Learned estimates of DFT results for real and hypothetical materials (not calculations)

We ran an ML model of the study of a defect (r2SCAN, against HSE06's band edges) on an interstitial Ga atom in SnS2 (tin disulfide) (space group P42/mnm, No. 136) (remark: further charges may be stable) and found that its defect formation enthalpy at mid-gap E_F under the growth conditions most favourable to the defect is -0.25 eV.
When a Te substitutional on As in magnesium manganese arsenide MgMn2As2 (space group P-3m1, No. 164) (in the growth that favours it most) is calculated with ML-r2SCAN with HSE06 band edges (remark: further charges may be stable), the formation energy with the Fermi level at midgap is 1.00 eV.
We ran ML-r2SCAN with HSE06 band edges on a Sn-on-Ag antisite defect in ordered AgSi0.5Sn0.5Se2 (space group I-4, No. 82) (in the growth that favours it most) (remark: further charges may be stable) and found that its formation energy with the Fermi level at midgap is 1.05 eV.
When a missing O atom in Mg3O2S (space group Cc, No. 9) (in the growth that favours it most) is calculated with ML-r2SCAN+rVV10 with HSE06 band edges (remark: further charges may be stable), the formation energy with the Fermi level at midgap is 0.69 eV.
We ran ML-r2SCAN with HSE06 band edges on an Ag interstitial in lithium calcium silver phosphide LiCa2AgP2 (space group P-1, No. 2) (in the growth that favours it most) (remark: further charges may be stable) and found that its formation energy with the Fermi level at midgap is 1.99 eV.
When a Li interstitial in Li2S (lithium sulfide) (space group Fm-3m, No. 225) (in the growth that favours it most) is calculated with ML-r2SCAN with HSE06 band edges (remark: further charges may be stable), the formation energy with the Fermi level at midgap is -0.23 eV.
We ran ML-r2SCAN+rVV10 with HSE06 band edges on a Mg substitutional on Cd in ordered CdTe0.75S0.25 (space group Pmm2, No. 25) (in the growth that favours it most) (remark: further charges may be stable) and found that its formation energy with the Fermi level at midgap is 0.17 eV.
When an O substitutional on Se in BaAsSe3 (space group P21/c, No. 14) (in the growth that favours it most) is calculated with ML-r2SCAN+rVV10 with HSE06 band edges (remark: further charges may be stable), the formation energy with the Fermi level at midgap is 0.59 eV.
We ran an ML model of the study of a defect (r2SCAN+rVV10, against HSE06's band edges) on an interstitial B atom in Bi4As2S3 (space group P-3m1, No. 164) (remark: further charges may be stable) and found that its defect formation enthalpy at mid-gap E_F under the growth conditions most favourable to the defect is -0.13 eV.
When N on Se's site in Mg4ZnSe5 (space group R3m) is calculated with an ML model of the study of a defect (r2SCAN+rVV10, against HSE06's band edges) (remark: further charges may be stable), the defect formation enthalpy at mid-gap E_F under the growth conditions most favourable to the defect is 1.67 eV.
We ran ML-r2SCAN+rVV10 with HSE06 band edges on a Sc interstitial in lanthanum scandium selenide LaScSe3 (space group C2/m, No. 12) (in the growth that favours it most) (remark: further charges may be stable) and found that its formation energy with the Fermi level at midgap is -0.81 eV.
We ran ML-r2SCAN+rVV10 with HSE06 band edges on a Cd-on-Ag antisite defect in silver cadmium indium selenide AgCd2InSe4 (space group I-42m, No. 121) (in the growth that favours it most) (remark: further charges may be stable) and found that its formation energy with the Fermi level at midgap is -0.17 eV.
We ran an ML model of the study of a defect (r2SCAN+rVV10, against HSE06's band edges, with one trapped carrier's self-interaction removed) on an As substitutional on Se in sodium yttrium selenide NaYSe2 (space group R-3m, No. 166) (remark: further charges may be stable) and found that its defect formation enthalpy at mid-gap E_F under the growth conditions most favourable to the defect is 0.88 eV.
We ran ML-r2SCAN+rVV10 with HSE06 band edges on a Sb substitutional on W in WSeS (tungsten sulfoselenide) (space group P63mc, No. 186) (in the growth that favours it most) (remark: further charges may be stable) and found that its formation energy with the Fermi level at midgap is 2.98 eV.
When a S-on-Hg antisite defect in bismuth mercury sulfide Bi2HgS4 (space group Pnma, No. 62) (in the growth that favours it most) is calculated with ML-r2SCAN with HSE06 band edges (remark: further charges may be stable), the formation energy with the Fermi level at midgap is 1.00 eV.
When a Hg-on-Se antisite defect in magnesium mercury selenide MgHg2Se3 (space group Cc, No. 9) (in the growth that favours it most) is calculated with ML-r2SCAN with HSE06 band edges (remark: further charges may be stable), the formation energy with the Fermi level at midgap is 0.65 eV.
When interstitial H in Hg3SeS2 (space group Cc) is calculated with an ML model of the study of a defect (r2SCAN+rVV10, against HSE06's band edges) (remark: further charges may be stable), the defect formation enthalpy at mid-gap E_F under the growth conditions most favourable to the defect is 0.44 eV.
We ran an ML model of the study of a defect (r2SCAN, against HSE06's band edges, with one trapped carrier's self-interaction removed) on an Y-on-Si antisite defect in Y2Si2O7 (yttrium disilicate) (space group C2/m, No. 12) (remark: further charges may be stable) and found that its defect formation enthalpy at mid-gap E_F under the growth conditions most favourable to the defect is 1.89 eV.
We ran an ML model of the study of a defect (r2SCAN+rVV10, against HSE06's band edges) on Zn on Sb's site in Sb2Te3 (space group R-3m) (remark: further charges may be stable) and found that its defect formation enthalpy at mid-gap E_F under the growth conditions most favourable to the defect is 0.03 eV.
We ran ML-r2SCAN with HSE06 band edges on a Sr-on-Hg antisite defect in strontium mercury sulfide Sr2HgS3 (space group Fdd2, No. 43) (in the growth that favours it most) (remark: further charges may be stable) and found that its formation energy with the Fermi level at midgap is 1.04 eV.
When a N substitutional on O in orthoenstatite-type magnesium metagermanate (in the growth that favours it most) is calculated with ML-r2SCAN with HSE06 band edges (remark: further charges may be stable), the formation energy with the Fermi level at midgap is 2.71 eV.
When an In substitutional on Zn in zinc palladium telluride Zn15PdTe15 (space group Pmm2, No. 25) (in the growth that favours it most) is calculated with ML-r2SCAN with HSE06 band edges (remark: further charges may be stable), the formation energy with the Fermi level at midgap is 0.55 eV.
When an interstitial H atom in ordered Ba0.75Sr2.25BiPdBr2 (space group C2, No. 5) is calculated with an ML model of the study of a defect (r2SCAN, against HSE06's band edges) (remark: further charges may be stable), the defect formation enthalpy at mid-gap E_F under the growth conditions most favourable to the defect is 0.68 eV.
We ran ML-r2SCAN with HSE06 band edges on a C substitutional on P in CuP2 (copper diphosphide) (space group P21/c, No. 14) (in the growth that favours it most) (remark: further charges may be stable) and found that its formation energy with the Fermi level at midgap is 1.85 eV.
We ran ML-r2SCAN with HSE06 band edges on Br on O's site in Rb3Y(AsO4)2 (space group P-3m1) (in the growth that favours it most) (remark: further charges may be stable) and found that its formation energy with the Fermi level at midgap is 1.79 eV.
We ran ML-r2SCAN with HSE06 band edges on an Au substitutional on Sn in nordenskiöldine (CaSnB2O6) (in the growth that favours it most) (remark: further charges may be stable) and found that its formation energy with the Fermi level at midgap is 2.28 eV.
When an interstitial P atom in ordered Ga0.5Al0.5Sb0.5As0.5 (space group R3m, No. 160) is calculated with an ML model of the study of a defect (r2SCAN, against HSE06's band edges) (remark: further charges may be stable), the defect formation enthalpy at mid-gap E_F under the growth conditions most favourable to the defect is 2.97 eV.
We ran ML-r2SCAN with HSE06 band edges on an Y substitutional on Ba in beta-barium pentafluoroaluminate (in the growth that favours it most) (remark: further charges may be stable) and found that its formation energy with the Fermi level at midgap is -1.20 eV.
We ran an ML model of the study of a defect (r2SCAN, against HSE06's band edges) on an interstitial Ga atom in ordered Cd0.5Mg0.5SiP2 (space group I-4, No. 82) (remark: further charges may be stable) and found that its defect formation enthalpy at mid-gap E_F under the growth conditions most favourable to the defect is 2.82 eV.
We ran ML-r2SCAN with HSE06 band edges on Li on Ca's site in Ca3AlN3 (space group P21/c) (in the growth that favours it most) (remark: further charges may be stable) and found that its formation energy with the Fermi level at midgap is 0.38 eV.
When F on O's site in K2H2P2O6·H2O (space group P21/c) is calculated with an ML model of the study of a defect (r2SCAN, against HSE06's band edges) (remark: further charges may be stable), the defect formation enthalpy at mid-gap E_F under the growth conditions most favourable to the defect is 1.12 eV.
When an interstitial H atom in Ca2GeS4 (space group Ama2, No. 40) (in the growth that favours it most) is calculated with ML-r2SCAN+rVV10 with HSE06 band edges (remark: further charges may be stable), the formation energy with the Fermi level at midgap is 1.42 eV.